Surrogate-model predictions

hexagonal TaB2(10-11) deposited on hexagonal PbI2(0001) was studied in ML-predicted r2SCAN+rVV10 (remark: this method failed a lab check: work of separation), where its work of separation per unit area equals 0.34 J/m^2.
Within ML-predicted r2SCAN+rVV10, monoclinic Nb2Se(001) deposited on TiSi2(010) [Cmcm] is found to have a work of separation per unit area of 2.38 J/m^2.
Within ML-predicted r2SCAN+rVV10, cubic BP(111)B deposited on hexagonal AlN(11-20) is found to have a work of separation per unit area of 1.49 J/m^2.
Fd-3m ZrW2(100) on Pnma GeS(001) was studied in ML-predicted r2SCAN+rVV10 (remark: this method failed a lab check: work of separation), where its work of separation per unit area equals 3.15 J/m^2.